## AgTaTe4 in #12
ML-r2SCAN+rVV10 results
electrical resistivity times electron mean free path (ρ·λ) for transport along the best axis: 35.0 ×10⁻¹⁶ Ω m²

## Y2ZrIn in P4/mmm
ML-r²SCAN results
electrical resistivity times electron mean free path (ρ·λ) for transport along the best axis: 16.7 ×10⁻¹⁶ Ω m²

## HoZn3 in P63/mmc
ML-r²SCAN results
electrical resistivity times electron mean free path (ρ·λ) for transport along the best axis: 12.8 ×10⁻¹⁶ Ω m²

## Mg2Au5Ga in #55
ML-r²SCAN results
electrical resistivity times electron mean free path (ρ·λ) for transport along the best axis: 11.1 ×10⁻¹⁶ Ω m²

## La2Zn8Cu3Pd8 in #87
ML-r²SCAN results
electrical resistivity times electron mean free path (ρ·λ) for transport along the best axis: 13.5 ×10⁻¹⁶ Ω m²

## TiW2C3 in #166
ML-r²SCAN results
electrical resistivity times electron mean free path (ρ·λ) for transport along the best axis: 15.3 ×10⁻¹⁶ Ω m²

## NaIr2Si2 in #129
ML-r²SCAN results
electrical resistivity times electron mean free path (ρ·λ) for transport along the best axis: 12.4 ×10⁻¹⁶ Ω m²

## Au2PtSi2 in #127
ML-r²SCAN results
electrical resistivity times electron mean free path (ρ·λ) for transport along the best axis: 18.3 ×10⁻¹⁶ Ω m²

## LaOs2In2H in P4/mmm
ML-r²SCAN results
electrical resistivity times electron mean free path (ρ·λ) for transport along the best axis: 17.4 ×10⁻¹⁶ Ω m²

## La6PtRh5 in #65
ML-r²SCAN results
electrical resistivity times electron mean free path (ρ·λ) for transport along the best axis: 18.5 ×10⁻¹⁶ Ω m²

## Ti2CrFeMo in R-3
ML-r²SCAN results
electrical resistivity times electron mean free path (ρ·λ) for transport along the best axis: 11.9 ×10⁻¹⁶ Ω m²

## AgNiF2 in #166
ML-r2SCAN+U+rVV10 results
electrical resistivity times electron mean free path (ρ·λ) for transport along the best axis: 16.7 ×10⁻¹⁶ Ω m²